Machine-learning estimates, not calculations

θ-Al2O3, substitutional Sb on the Al site next to the Cu interstitial | ML-predicted HSE06 | binding energy (positive if they attract) (Sb_Al(+2) + Cu_i(+1) → Sb_Al–Cu_i(+3)): -0.85 eV
zinc-blende SiGe, complex of Zn in place of one Ge atom and Zn substituting for Ge, an ordered alloy | ML-HSE06 | pair binding energy (Zn_Ge(-2) + Zn_Ge(-2) → Zn_Ge–Zn_Ge(-4)): -1.19 eV